Estimated by a model fitted to DFT

With ML-r2SCAN+rVV10, we obtain for HfS₃(001) covered by LaNi₂(100) (remark: this method failed a lab check: work of separation) a W_sep of 1.83 J/m^2.

Calculations on Ti(10-10) covered by YbSi₂(11-21) with ML-r2SCAN+rVV10 yield a W_sep of 3.9 J/m^2.

With ML-r2SCAN+rVV10, we obtain for Cmce KO(110) on Fm-3m KH(110) a W_sep of 0.43 J/m^2.

Calculations on CaTe(100) covered by BeO(10-10) with ML-r2SCAN+rVV10 yield a W_sep of 0.97 J/m^2.

Calculations on cubic LaAlO₃(110) covered by Sc₂Se₃(001) with ML-r2SCAN+rVV10 yield a W_sep of 1.4 J/m^2.

Calculations on SrGa₄(101) covered by Al(100) with ML-r2SCAN+rVV10 yield a W_sep of 1.71 J/m^2.

Calculations on ZrAl₃(101) covered by Pt(110) with ML-r2SCAN+rVV10 yield a W_sep of 5.71 J/m^2.

Calculations on BaNb₄O₆(001) covered by VB(010) with ML-r2SCAN+rVV10 yield a W_sep of 4.6 J/m^2.